Values estimated by a neural network for possibly hypothetical materials (not calculations):

According to ML-r²SCAN+rVV10 with HSE06 band edges, Ce(111) on top of Sc2Si2O7(110) (thortveitite type) has an electron barrier of 1.27 eV. According to ML-r²SCAN+rVV10 with HSE06 band edges, Ru(0001) on top of YTaO4(010) (M′-fergusonite type) has an electron barrier of 1.28 eV. At the ML-r²SCAN+rVV10 with HSE06 band edges level, Ir(111) on top of Sr-terminated SrSnO3(010) (orthorhombic perovskite type) shows an electron barrier of 0.92 eV. According to ML-r²SCAN+rVV10 with HSE06 band edges, Ir(001) on top of Sn-terminated CaSnO3(010) (orthorhombic perovskite type) has an electron barrier of 1.78 eV. According to ML-r²SCAN+rVV10 with HSE06 band edges, CuAu(101) on top of Sr-terminated SrHfO3(101) (orthorhombic perovskite type) has an electron barrier of 2.98 eV. At the ML-r²SCAN+rVV10 with HSE06 band edges level, Sb(0001) on top of CaF2(111) (fluorite type) shows an electron barrier of 4.31 eV. According to ML-r²SCAN+rVV10 with HSE06 band edges, Zn(0001) on top of MgF2(100) (rutile type) has an electron barrier of 2.16 eV. According to ML-r²SCAN+rVV10 with HSE06 band edges, Au(111) on top of SrHfO3(001) (orthorhombic perovskite type) has an electron barrier of 2.86 eV. At the ML-r²SCAN+rVV10 with HSE06 band edges level, CuZn(110) on top of AlF3(10−10) (rhombohedral trifluoride type) shows an electron barrier of 2.45 eV. At the ML-r²SCAN+rVV10 with HSE06 band edges level, Ag(111) on CeO2(111) (fluorite structure) shows an electron barrier of 0.84 eV. According to ML-r²SCAN+rVV10 with HSE06 band edges, Hf(0001) on top of AlF3(11−20) (rhombohedral trifluoride type) has an electron barrier of 2.99 eV. At the ML-r²SCAN+rVV10 with HSE06 band edges level, Zn(0001) on top of LaPO4(010) (monazite type) shows an electron barrier of 3.33 eV. According to ML-r²SCAN+rVV10 with HSE06 band edges, Cr(110) on top of MgF2(100) (rutile type) has an electron barrier of 2.75 eV. According to ML-r²SCAN+rVV10 with HSE06 band edges, Cu(111) on YTaO4(010) (M′-fergusonite structure) has an electron barrier of 1.19 eV. At the ML-r²SCAN+rVV10 with HSE06 band edges level, RuAl(110) on top of GeO2(100) (rutile structure) shows an electron barrier of 0.20 eV. At the ML-r²SCAN+rVV10 with HSE06 band edges level, Rh(001) on top of YTaO4(−111) (M′-fergusonite type) shows an electron barrier of 2.27 eV. At the ML-r²SCAN+rVV10 with HSE06 band edges level, Ag(001) on top of NaF(001) (rock salt type) shows an electron barrier of 3.99 eV. According to ML-r²SCAN+rVV10 with HSE06 band edges, Al(001) on top of BeO(11−20) (wurtzite type) has an electron barrier of 4.50 eV. At the ML-r²SCAN+rVV10 with HSE06 band edges level, Al(001) on top of LiF(001) (rock salt type) shows an electron barrier of 5.41 eV. According to ML-r²SCAN+rVV10 with HSE06 band edges, Pt3Sn(111) on top of ZnWO4(010) (wolframite type) has an electron barrier of 0.99 eV. According to ML-r²SCAN+rVV10 with HSE06 band edges, CuAu(101) on top of La2O3(0001) (A-type sesquioxide type) has an electron barrier of 2.65 eV. According to ML-r²SCAN+rVV10 with HSE06 band edges, Nb(110) on B2O3(01−11) (trigonal boria structure) has an electron barrier of 3.16 eV. At the ML-r²SCAN+rVV10 with HSE06 band edges level, RuAl(110) on top of Y2Si2O7(110) (thortveitite type) shows an electron barrier of 2.42 eV. According to ML-r²SCAN+rVV10 with HSE06 band edges, Cu3Au(111) on PbWO4(101) (scheelite structure) has an electron barrier of 2.07 eV.